Estimated by a model fitted to DFT

monoclinic MoO₂ (100)/ScAlN₂ (100) [wurtzite (11-20)]
functional: ML-predicted r2SCAN+rVV10
remark: this method failed a lab check: work of separation
work per unit area to separate the interface into two free surfaces: 2.89 J m⁻²

Pd₇Se₂ (001)/Nb₂GaC (0001)
functional: ML-predicted r2SCAN+rVV10
work per unit area to separate the interface into two free surfaces: 4.17 J m⁻²

Pnma Ni2Si(001) on Fm-3m Cu(111)
functional: ML-predicted r2SCAN+rVV10
work per unit area to separate the interface into two free surfaces: 3.25 J m⁻²

SiO₂ (001) [P4₁2₁2]/LiBr (100)
functional: ML-predicted r2SCAN+rVV10
work per unit area to separate the interface into two free surfaces: 1.03 J m⁻²

Al (001)/FeB-type TiSi (110)
functional: ML-predicted r2SCAN+rVV10
remark: this method has passed no lab check, and failed one on pairs that react
reversible work per unit area to separate the interface into two free surfaces: 2.21 J m⁻²

Ti₃Al (101̄0)/NbRu (101)
functional: ML-predicted r2SCAN+rVV10
work per unit area to separate the interface into two free surfaces: 4.47 J m⁻²

TaSb₂ (001)/ScB₁₂ (110)
functional: ML-predicted r2SCAN+rVV10
work per unit area to separate the interface into two free surfaces: 3.55 J m⁻²

CuZn (110)/Ga₂O₃ (010) (β-gallia type)
functional: ML-predicted r2SCAN+rVV10
remark: this method failed a lab check: a work of adhesion's change between two substrates
reversible work per unit area to separate the interface into two free surfaces: 1.72 J m⁻²

Cu (100)/CuGaS₂ (103)
functional: ML-predicted r2SCAN+rVV10
remark: this method failed a lab check: work of separation
work per unit area to separate the interface into two free surfaces: 1.75 J m⁻²

Sm (0001)/Cu₂CdSiTe₄ (001)
functional: ML-predicted r2SCAN+rVV10
remark: this method failed a lab check: work of separation
work per unit area to separate the interface into two free surfaces: 1.82 J m⁻²

P63/mmc Nd(0001) on R-3m RbLuSe2(10-14)
functional: ML-predicted r2SCAN+rVV10
remark: this method failed a lab check: work of separation
work per unit area to separate the interface into two free surfaces: 0.89 J m⁻²

CdSnP₂ (100)/HfGeTe₄ (010)
functional: ML-predicted r2SCAN+rVV10
work per unit area to separate the interface into two free surfaces: 0.43 J m⁻²

Nb (100)/Zr₃GeO₈ (001)
functional: ML-predicted r2SCAN+rVV10
remark: this method failed a lab check: work of separation
work per unit area to separate the interface into two free surfaces: 3.18 J m⁻²

TiRu (111)/ZrSe₃ (001)
functional: ML-predicted r2SCAN+rVV10
remark: this method failed a lab check: work of separation
work per unit area to separate the interface into two free surfaces: 2.33 J m⁻²

Cmcm TaB(001) on C2/m CuAl(11-2)
functional: ML-predicted r2SCAN+rVV10
work per unit area to separate the interface into two free surfaces: 4.1 J m⁻²

BaAg₂ (011)/LiZnP (110)
functional: ML-predicted r2SCAN+rVV10
remark: this method failed a lab check: work of separation
work per unit area to separate the interface into two free surfaces: 0.97 J m⁻²

ThRh₃ (110)/RhF₃ (101̄4)
functional: ML-predicted r2SCAN+rVV10
remark: this method failed a lab check: work of separation
work per unit area to separate the interface into two free surfaces: 3.55 J m⁻²

Sr₂NBr (0001)/RbSmS₂ (112̄0)
functional: ML-predicted r2SCAN+rVV10
work per unit area to separate the interface into two free surfaces: 0.52 J m⁻²

In (110)/InGaAs₂ (112) [zincblende (110)]
functional: ML-predicted r2SCAN+rVV10
remark: this method failed a lab check: work of separation
work per unit area to separate the interface into two free surfaces: 0.83 J m⁻²

Pm-3m ScRh3(110) on I-42m V3S(110)
functional: ML-predicted r2SCAN+rVV10
work per unit area to separate the interface into two free surfaces: 4.04 J m⁻²

P6/mmm FeSn(0001) on I4/mcm V5Si3(101)
functional: ML-predicted r2SCAN+rVV10
work per unit area to separate the interface into two free surfaces: 3.95 J m⁻²

CdTe (100)/hexagonal MoTe₂ (0001)
functional: ML-predicted r2SCAN+rVV10
work per unit area to separate the interface into two free surfaces: 0.25 J m⁻²

Pnma Sb2Se3(100) on P-4m2 Ga2AsP(001) [zincblende (100)]
functional: ML-predicted r2SCAN+rVV10
work per unit area to separate the interface into two free surfaces: 0.4 J m⁻²

Cmc21 WP2(111) on Fm-3m Rh(100)
functional: ML-predicted r2SCAN+rVV10
work per unit area to separate the interface into two free surfaces: 4.09 J m⁻²